Here we consider Mg1 P2, which has an ML-estimated elastic constant C11 of 68 GPa. Using Zn0.02Be0.98O (P63mc)? Its ML-estimated elastic constant C11 is 521 GPa.